Machine-learning estimates, not calculations

Crystal	Theory	Remark	Work of separation [J m-2]
Ca(100) on Ba2MgWO6(110)	ML-estimated r2SCAN+rVV10	this method failed a lab check: work of separation	1.58
SrTiO3(100) on BaZrN2(001)	ML-estimated r2SCAN+rVV10	-	1.4
ZrGe2(010) on ThIr5(10-10)	ML-estimated r2SCAN+rVV10	-	3.7
Co2FeGa(100) on ZnAl2O4(100)	ML-estimated r2SCAN+rVV10	this method failed a lab check: work of separation	2.76
Bi2Te3(0001) on BaCu2O2(100)	ML-estimated r2SCAN+rVV10	-	0.54
MoP(0001) on YCo5(0001)	ML-estimated r2SCAN+rVV10	-	4.75
BaPd(010) on ZrB12(110)	ML-estimated r2SCAN+rVV10	-	2.1
TaP(103) on ZrC(100)	ML-estimated r2SCAN+rVV10	-	1.87